Surrogate-model predictions

{"compound": "germanium", "system": "Se on the Ge sublattice with one Te atom in place of a host Ge atom as its nearest neighbour", "method": "surrogate HSE06", "binding energy (positive if they attract) (Se_Ge(+2) + Te_Ge(+2) + 2 e⁻ → Se_Ge–Te_Ge(+2)) [eV]": 0.19}
{"compound": "bixbyite Sc2O3", "system": "Cd_Sc-F_O pair", "method": "surrogate HSE06", "remark": "shallow levels aren't counted", "transition level above valence band (+1/0) [eV]": 0.72}
{"compound": "4H-SiC", "system": "As_Si-Te_Si complex", "method": "ML-estimated HSE06", "remark": "shallow levels aren't counted", "ε(+2/+1) referenced to the valence band edge [eV]": 1.81}
{"compound": "zinc-blende CdTe", "system": "S on interstitial sites with charge 0", "method": "estimated HSE06", "migration enthalpy [eV]": 0.66}